Estimates from a network trained on simulations for possibly hypothetical materials (not first-principles results).

Calculations on C$_{11}$H$_{20}$TlFN$_4$O (C2/m) with ML-r2SCAN+rVV10 shifted to the HSE06 gap yield an α$_{dir}$(589 nm) of 0.0 per μm.